# Properties predicted by machine learning for known or invented materials

Calculations on the AlxGa1−xAs (x = 0.4375)/GaAs1−xSbx (x = 0.1875) heterojunction, pseudomorphic on GaAs(110) with ML-HSE06+SOC (remark: this method failed a lab check) yield a valence band offset ΔEv (positive if lower in the second layer) of -0.58 eV.
With ML-HSE06+SOC, we obtain for In0.0625Al0.3125Ga0.625Sb/In0.6875Ga0.3125As on InP(001) (remark: this method failed a lab check) a valence band offset ΔEv (positive if lower in the second layer) of 0.72 eV.
With ML-HSE06+SOC, we obtain for the InAs/Hg0.125Zn0.875Se0.3125Te0.6875 heterojunction, pseudomorphic on InP(001) (remark: this method failed a lab check) a valence band offset ΔEv (positive if lower in the second layer) of 0.17 eV.
Calculations on the GaAs/AlxGa1−xP (x = 0.25) heterojunction, pseudomorphic on Si0.5Ge0.5(001) with ML-HSE06+SOC (remark: this method failed a lab check) yield a valence band offset ΔEv (positive if lower in the second layer) of 0.58 eV.
With ML-HSE06+SOC, we obtain for AlAs/Al0.75Ga0.25As on GaAs0.8125P0.1875(001) (remark: this method failed a lab check) a valence band offset ΔEv (positive if lower in the second layer) of -0.15 eV.
Calculations on the InxAl1−xAs (x = 0.5)/AlSb heterojunction, pseudomorphic on InP(001) with ML-HSE06+SOC (remark: this method failed a lab check) yield a valence band offset ΔEv (positive if lower in the second layer) of -0.75 eV.
Calculations on the In0.1875Al0.375Ga0.4375N/AlxGa1−xN (x = 0.875) heterojunction, pseudomorphic on GaN(10−10) with ML-HSE06+SOC (remark: this method failed a lab check) yield a valence band offset ΔEv (positive if lower in the second layer) of 0.42 eV.
Calculations on In0.8125Al0.1875As0.5P0.5/In0.9375Al0.0625P on In0.4375Al0.5625As(001) with ML-HSE06+SOC (remark: this method failed a lab check) yield a valence band offset ΔEv (positive if lower in the second layer) of 0.21 eV.
Calculations on In0.6875Al0.3125As0.6875Sb0.3125/In0.875Al0.0625Ga0.0625As on InAs0.8125Sb0.1875(001) with ML-HSE06+SOC (remark: this method failed a lab check) yield a valence band offset ΔEv (positive if lower in the second layer) of 0.10 eV.
Calculations on the Al0.875Ga0.125As0.875P0.125/InxGa1−xAs (x = 0.3125) heterojunction, pseudomorphic on InP(001) with ML-HSE06+SOC (remark: this method failed a lab check) yield a valence band offset ΔEv (positive if lower in the second layer) of -0.41 eV.
Calculations on In0.125Al0.875P0.6875Sb0.3125/In0.25Al0.5625Ga0.1875As0.75P0.25 on GaAs(110) with ML-HSE06+SOC (remark: this method failed a lab check) yield a valence band offset ΔEv (positive if lower in the second layer) of 0.22 eV.
Calculations on the HgxCd1−xS (x = 0.125)/InP heterojunction, pseudomorphic on InP(110) with ML-HSE06+SOC (remark: this method failed a lab check) yield a valence band offset ΔEv (positive if lower in the second layer) of -0.79 eV.